Crystal & Space group & Functional & Crystal binding energy relative to isolated atoms [eV per atom] \\
\hline
Ba-Fe-Mo-Pt compound BaFe$_2$Mo$_2$Pt$_2$ & R$\bar{3}$m & ML-r2SCAN meta-GGA & 5.00 \\
titanium molybdenum nitride (Ti$_3$MoN$_6$) & P$\bar{3}$1c & ML-r2SCAN meta-GGA & 5.98 \\
Ga3In20CrSe32 & Fmm2 & ML-r²SCAN+rVV10 & 3.33 \\
HfSn2Al5 & I4/mmm & ML-r2SCAN meta-GGA & 3.91 \\
Hf-Sc-Ti-Pd compound HfSc$_8$Ti$_3$Pd$_4$ & P2/m & ML-r2SCAN meta-GGA & 4.74 \\
La-Ni-Ir-Pt compound La$_{16}$Ni$_7$Ir$_8$Pt & P4/nmm & ML-r2SCAN meta-GGA & 5.58 \\
Ba1 Br9 Ge2 Rb3 & P$\bar{3}$m1 & ML-r²SCAN+rVV10 & 3.20 \\
hafnium manganese silicide (Hf$_3$Mn$_2$Si$_3$) & Cmcm & ML-r2SCAN meta-GGA & 5.67 \\